Estimated by a model fitted to DFT

Calculations on cubic LaH2(111) on a fcc Au(111) substrate with ML-predicted r²SCAN+rVV10 yield a work of separation of 2.28 J/m². With ML-predicted r²SCAN+rVV10, we obtain for C2/c LaNbO4(22-1) on I-42m Ag2BaGeS4(100) a work of separation of 1 J/m².